the junction between MgSe and In₀.₈₇₅Ga₀.₁₂₅As₀.₅P₀.₅, coherently strained to (001)-oriented InP was studied in ML-HSE06 with spin–orbit coupling (remark: this method failed a lab check), where its CBO (In₀.₈₇₅Ga₀.₁₂₅As₀.₅P₀.₅ relative to MgSe) equals -0.99 eV.
A Ge-on-Ac antisite defect (Ge_Ac) in Ac₃CuGeSe₇ (#173) (in the growth limit that most favours this defect) was studied in ML-r2SCAN with HSE06 band edges (remark: further charges may be stable), where its defect formation energy E^f for a mid-gap Fermi level equals 0.78 eV.
Within ML-r²SCAN, HfZrRh2Bi2 (Pm) is found to have an enthalpy of formation of -0.81 eV atom⁻¹.
Fe–Ni–B glass (73 at.% Fe, 13 at.% Ni and 14 at.% B) was studied in ML-r²SCAN (remark: a learned potential made the glass), where its formation energy per atom equals 0.05 eV atom⁻¹.
amorphous As–Sb–Se–S (9 at.% As, 12 at.% Sb, 62 at.% Se and 17 at.% S) was studied in ML-r2SCAN+rVV10 (remark: a learned potential made the glass), where its Young's modulus equals 14.3 GPa.
Within ML-r²SCAN, Ru₃SeS₅ (#31) is found to have a hole effective mass of 1.59 m_0.
Hf₂Si on an AlSb(001) substrate was studied in ML-r2SCAN with HSE06 band edges (remark: this method failed a lab check), where its n-type Schottky barrier equals 0.96 eV.
Within ML-r²SCAN, a film of crystalline Fe₃Cr on a-HfO₂ (remark: a learned potential made the glass; this method failed a lab check) is found to have an effective gate work function φ_m,eff of 4.22 eV.
Within ML-r2SCAN+U, NaLiO₃ (#62) is found to have a bulk modulus K of 53 GPa.
R-3c AlF3(01-12) on Pnma MgB4(101) was studied in ML-r2SCAN+rVV10 with HSE06 band edges, where its VBO (AlF₃ relative to MgB₄) equals -7.25 eV.
a-SiO₂/a-HfO₂ (oxide layer: 50% Dy + 50% In, 3.6×10¹⁴ cations/cm²) was studied in ML-r²SCAN (remark: a learned potential made the glass; this method failed a lab check; the HfO2 is largely crystalline), where its ΔV_th equals -0.249 V.
Within ML-HSEsol, Cd₂MgGaSi₂As₅O (#1) (remark: without LO-TO splitting) is found to have a top zone-centre optical mode of 681 1/cm.
Within ML-r²SCAN, GdV₆Bi₆ (#8) is found to have a bulk modulus K of 58 GPa.
ScSnCuO₆ (#194) (300 K) was studied in ML-r2SCAN+U, where its κ_lat without phonon-isotope scattering equals 14.3 W/(m·K).
Within ML-G0W0 with spin-orbit coupling, K₄Sn₃S₅ (#36) is found to have an estimated electronic band gap of 2.63 eV.
amorphous Hf0.7Al0.3O1.85 on InGaP2 was studied in ML-r2SCAN with hybrid band edges (remark: a learned potential made the glass; this method failed a lab check), where its CBO (Hf₀.₇Al₀.₃O₁.₈₅ relative to InGaP₂) equals 2.18 eV.
CsLa₂AgSe₄ (#63) was studied in ML-r²SCAN, where its bulk modulus K equals 40.3 GPa.
RbSmSe₂ (#166) was studied in ML-HSE06 (remark: 4f levels left out), where its estimated electronic band gap equals 2.69 eV.
amorphous Ge31Se65S4 was studied in ML-r2SCAN with HSE06's shift (remark: a learned potential made the glass; this method failed a lab check), where its estimated E_g (Tauc) equals 1.67 eV.
NbMo₂Se₄S₂ (#160) was studied in ML-HSE06, where its estimated electronic band gap equals 0.00 eV.
Within ML-r²SCAN, the (010) surface of RbSrP3O9 (P-1) (from the bulk band edges) is found to have a VBM depth below vacuum of 7.76 eV.
the junction between In₀.₄₃₇₅Ga₀.₅₆₂₅As₀.₁₈₇₅P₀.₈₁₂₅ and In₀.₅Ga₀.₅As₀.₁₈₇₅P₀.₈₁₂₅, coherently strained to (001)-oriented GaAs was studied in ML-HSE06 with spin–orbit coupling (remark: this method failed a lab check), where its VBO (In₀.₄₃₇₅Ga₀.₅₆₂₅As₀.₁₈₇₅P₀.₈₁₂₅ relative to In₀.₅Ga₀.₅As₀.₁₈₇₅P₀.₈₁₂₅) equals -0.02 eV.
Within ML-HSE06, In₂Sm₂TiTe₆ (#12) (remark: 4f levels left out) is found to have an estimated electronic band gap of 0.14 eV.
Within ML-r2SCAN on a learned potential's paths, migration of the La vacancy in LaRu₂In₉ (#191) (path: the easiest) is found to have a migration barrier E_m of 2.28 eV.